Estimates from a network trained on simulations for known or invented materials (not simulated directly)

Calculations on ZnSnO₃(112̄0) covered by LiB₃O₅(100) with ML-r2SCAN+rVV10 yield an interfacial dipole of -0.07 eV.

Calculations on P4/mmm Sr2Nb5O9(001) on C2/c SrGa4O7(100) with ML-r2SCAN+rVV10 yield an interfacial dipole of -2.08 eV.

With ML-r2SCAN+rVV10, we obtain for LaSF(001) covered by YZn(111) an interfacial dipole of -1.32 eV.

With ML-r2SCAN+rVV10, we obtain for GeS₂(001) covered by CaNb₂O₄(011) an interfacial dipole of -1.25 eV.

Calculations on P-6m2 WN(10-12) on R-3 Ba2BiSbO6(01-12), fit 3 with ML-r2SCAN+rVV10 yield an interfacial dipole of 2.06 eV.

Calculations on Ag₂SiO₃(001) covered by NaNO₃(101̄4) with ML-r2SCAN+rVV10 yield an interfacial dipole of -0.49 eV.

Calculations on trigonal SiO₂(101̄0) covered by K₂Te(110) with ML-r2SCAN+rVV10 yield an interfacial dipole of -2.54 eV.

With ML-r2SCAN+rVV10, we obtain for AlGaAs₂(001) [zincblende (100)] covered by RuO₂(101) an interfacial dipole of 0.61 eV.

Calculations on Pnma YCrO3(100) on Pnma Sr2Sn(100), fit 2 with ML-r2SCAN+rVV10 yield an interfacial dipole of 1.09 eV.

Calculations on Fm-3m BaF2(110) on R-3 BaSnF6(11-20) with ML-r2SCAN+rVV10 yield an interfacial dipole of -1.20 eV.

Calculations on TiO₂(100) (P4₂/mnm) covered by TiCoSb(100) with ML-r2SCAN+rVV10 yield an interfacial dipole of -1.44 eV.

Calculations on R-3m Bi2Te3(0001) on F-43m BeSe(100) with ML-r2SCAN+rVV10 yield an interfacial dipole of -0.92 eV.

Calculations on Sb₂TeSe₂(0001) covered by ZrSi₂(010) with ML-r2SCAN+rVV10 yield an interfacial dipole of -0.61 eV.

With ML-r2SCAN+rVV10, we obtain for BiAlO₃(112̄0) covered by RbHoO₂(101̄4) an interfacial dipole of -2.33 eV.

Calculations on ZnAl₂Te₄(100) covered by V(110) with ML-r2SCAN+rVV10 yield an interfacial dipole of -0.40 eV.

Calculations on BaMoO₄(101) covered by GaAs(110) with ML-r2SCAN+rVV10 yield an interfacial dipole of 1.99 eV.